ML-r²SCAN gives SrMg9Zn3 (C2/m) an incompressibility of 42.8 GPa. ML-r²SCAN gives cubic Mn(211) (Fm-3m, #225) a surface energy of 1.85 J m-2. ML-r²SCAN+rVV10 predicts that the LaMg₂(110)/indium antimonide (110) interface, lattice match 2 (remark: this method failed a lab check) has a W_sep of 1.73 J m-2. ML-r²SCAN+D4 gives monoclinic Bi₂PoTeS (P2₁/m, #11) a shear modulus μ of 14.1 GPa. ML-HSE06 predicts that tetragonal Ag₂CuAsAu₄ (I-4, #82) has a formation energy per atom of 0.04 eV/atom. ML-r²SCAN predicts that tetragonal praseodymium europium nitride (Pr₄EuN₅) (I4/mmm, #139) has an incompressibility of 136 GPa. ML-HSE06 gives a platinum self-interstitial (Ptᵢ) in monoclinic Pt₂GeS₆ (C2/m, #12) (remark: further charges may be stable) a transition level ε(+1/0) measured from the VBM of 1.09 eV. ML-r²SCAN+rVV10 gives the LaRh₂(100)/ditantalum boride (001) interface (remark: this method failed a lab check) a W_sep of 4.50 J m-2. ML-r²SCAN+rVV10 gives nickel(111)/molybdenum monoboride (110) (α-MoB type) (remark: this method failed a lab check) a W_sep of 4.26 J m-2. an ML model of the study of a defect (r²SCAN+rVV10, against HSE06's band edges, with one trapped carrier's self-interaction removed) predicts that Na on Zn's site in CdZnGeS4 (I-4) (remark: further charges may be stable) has an energy of formation of the defect with the Fermi energy at the gap centre, in the growth limit that favours it of 0.67 eV. ML-r²SCAN predicts that rhombohedral Mg₃Ta₄O₁₂F₂(10-14) (R-3m, #166) has a surface energy of 1.18 J m-2. an ML model of a dielectric-dependent hybrid + SOC predicts that the PbHfₓTi₁₋ₓO₃ (x = 0.5)–BaSnₓTi₁₋ₓO₃ (x = 0.25) heterointerface on a (001) PbZr₀.₅Sn₀.₅O₃ substrate (remark: this method failed a lab check) has an electron barrier from the first layer into the second layer of -0.72 eV. ML-r²SCAN gives tetragonal rubidium thallium oxide (RbTlO₂) (I-42d, #122) an electronic dielectric permittivity εel (r2SCAN meta-GGA) of 4.32. ML-HSE06 + SOC predicts that the GaAs₁₋ₓPₓ (x = 0.1875)–In₀.₄₃₇₅Al₀.₁₂₅Ga₀.₄₃₇₅P heterointerface on a (001) GaAs substrate (remark: this method failed a lab check) has an electron barrier from the first layer into the second layer of 0.18 eV. ML-r²SCAN gives HfPd on amorphous HfO2 (remark: a learned potential made the glass) a rigid work of separation of 3.28 J m-2. ML-r²SCAN predicts that non-crystalline Si₀.₈₅Zr₀.₁₅O₀.₈N₀.₈ (remark: a learned potential made the glass) has a static dielectric constant ε0 of 8.3. ML-r²SCAN predicts that hexagonal intermetallic Mg₆In₂AgPt (P-62m, #189) has a formation energy per atom of -0.32 eV/atom. ML-r²SCAN+rVV10 with HSE06 band edges gives Au(001) on KMgF3(110) (cubic perovskite structure) a Schottky barrier Φn of 4.15 eV. ML-r²SCAN gives a film of purple plague on cadmium selenide (000-1) an interfacial energy of 0.51 J m-2. ML-r²SCAN predicts that crystalline Mo3Ni on amorphous Al2O3 with 2 O/nm² between them (remark: a learned potential made the glass) has a rigid work of separation of 2.09 J m-2. ML-HSE06 gives C15H15N3O5S (P-1) a predicted E_gap of 3.00 eV. ML-r²SCAN predicts that Al7Ni7PdPt (P-3m1) has a ρ(300 K) of 10.7 uOhm cm. an ML model of the study of a defect (r²SCAN, against HSE06's band edges) gives F on O's site in RbSrAsO3 (P213) (remark: further charges may be stable) an energy of formation of the defect with the Fermi energy at the gap centre, in the growth limit that favours it of 1.49 eV. ML-HSE06 predicts that a nitrogen-on-selenium substitution (N_Se) in orthorhombic sodium iron selenide (Na₂FeSe₂) (Ibam, #72) (remark: further charges may be stable) has a transition level ε(0/-1) measured from the VBM of 1.00 eV.